1. a-LaSiOx (La:Si = 66:34): ML-r2SCAN+rVV10 (remark: a learned potential made the glass) volumetric mass density 5.28 g/cm³
2. La₃Ir/a-Al₂O₃ interface: ML-r2SCAN (remark: a learned potential made the glass) work per unit area to separate the interface without relaxation 2.76 J m-2
3. a-TaLaBOx (Ta:La:B = 56:34:10): ML-r2SCAN+rVV10 (remark: a learned potential made the glass) formation energy per atom (E_form) -3.27 eV/atom
4. Mg₂SiO₅ (space group Pnnm, orthorhombic), (Mg_Si + Si_Mg) defect complex, charge: 0: ML-r2SCAN defect formation energy E_form of a closely spaced antisite pair 3.12 eV
5. yttrium fluorosulfide (101̄0)/silicon carbide (110) (F4̄3m) interface: ML-r2SCAN+rVV10 with HSE06 band edges valence band discontinuity ΔEv (positive if higher in YSF) -0.75 eV
6. SrCuBiAs (space group P4/nmm, tetragonal): ML-r2SCAN+rVV10 predicted E_gap 0.00 eV
7. AlBiSb₂ (space group I4̄2d, tetragonal), (101) slab, from the bulk band edges: ML-r2SCAN+rVV10 ionisation energy 4.45 eV
8. K4SrGd2ThO8 (space group C2/m): ML-r2SCAN+rVV10 bulk elastic modulus 79 GPa
9. Fe₇Ta₃O₁₈ (space group P312, trigonal), (112̄0) slab: ML-r2SCAN ionisation energy 6.52 eV
10. InₓAl₁₋ₓN (x = 0.1875)/In₀.₁₂₅Al₀.₄₃₇₅Ga₀.₄₃₇₅N heterojunction on a (0001) In₀.₀₆₂₅Ga₀.₉₃₇₅N substrate: ML-HSE06+SOC (remark: this method failed a lab check) valence band discontinuity ΔEv (positive if higher in In₀.₁₈₇₅Al₀.₈₁₂₅N) -0.17 eV
11. P₂O₅ (space group P2₁2₁2₁, orthorhombic), N at the P position: ML-HSE06 (remark: further charges may be stable) (0/1+) CTL above the VBM 1.68 eV
12. a-Ga–Si–Se (5 at.% Ga, 20 at.% Si and 75 at.% Se): an ML model of a learned potential volumetric mass density 3.51 g/cm³
13. amorphous SiO2/HfO2 with an oxide layer of 75% La and 25% W: ML-r2SCAN (remark: a learned potential made the glass; this method failed a lab check; the HfO2 is largely crystalline) threshold voltage shift ΔVth -0.503 V
14. BaTiO3/Ba0.5Sr0.5TiO3 on BaTi0.5Ge0.5O3(001): an ML model of a dielectric-dependent hybrid+SOC (remark: this method failed a lab check) valence band discontinuity ΔEv (positive if higher in BaTiO₃) 0.02 eV
15. zirconium silicate (100) with a palladium(001) overlayer: ML-r2SCAN+rVV10 with HSE06 band edges φBn 2.55 eV
16. wurtzite-derived Zn₃MoN₄: ML-r2SCAN high-frequency dielectric constant 7.01
17. CoNbO4 (space group I41md): ML-r2SCAN predicted E_gap 1.13 eV
18. a-Zn–Te–Se–S (32 at.% Zn, 9 at.% Te, 27 at.% Se and 32 at.% S): ML-r2SCAN+rVV10 (remark: a learned potential made the glass) formation energy per atom (E_form) -0.42 eV/atom
19. LaCoRhP₂ (space group I4̄m2, tetragonal): ML-r2SCAN G 58 GPa
20. Ba₂CeSnO₆ (space group Fm3̄m, cubic): ML-r2SCAN me* 34 m₀
21. Na2Ga4B2SeO13 (space group P-1): ML-G0W0 with spin-orbit coupling predicted E_gap 5.83 eV
22. Sr₄PbAs₄ (space group P4̄3n, cubic): ML-r2SCAN+rVV10 effective hole mass 0.98 m₀
23. YGa (space group Cmcm, orthorhombic), neutral missing Ga atom, in the gallium-rich limit: ML-r2SCAN energy of formation 2.43 eV
24. magnesium telluride/indium antimonide heterojunction on a (110) CdSe₀.₆₈₇₅Te₀.₃₁₂₅ substrate: ML-HSE06+SOC (remark: this method failed a lab check) conduction band discontinuity ΔEc (positive if higher in InSb) -1.13 eV
25. a-Ga–Sb–Te (8 at.% Ga, 4 at.% Sb and 88 at.% Te): ML-r2SCAN+rVV10 (remark: a learned potential made the glass) elastic modulus (E) 20.1 GPa
26. Ba₇Ti(AlO₃)₆ (space group R3̄, rhombohedral): ML-r2SCAN high-frequency dielectric constant 3.34
27. Cs(OF₂)(PF₆) (space group P2₁/c, monoclinic): ML-r2SCAN+rVV10 predicted E_gap 4.05 eV
28. FrSO₂F (space group Pnma, orthorhombic): ML-r2SCAN+rVV10 G 7.3 GPa
29. S₇CdAl₁₆ (space group P6/mmm, hexagonal), (202̄1) slab: ML-r2SCAN surface formation energy 0.56 J m-2
30. BaW2O7 (space group I41/amd): ML-HSE06 high-frequency dielectric constant 3.72
31. AuZn(111) on top of CaZnF₄(001): ML-r2SCAN+rVV10 (remark: this method failed a lab check) work of separation (WoS) 0.55 J m-2
32. Na₂Mg₄GeSe₅S₃ (space group P1, triclinic): ML-HSE06 predicted E_gap 2.58 eV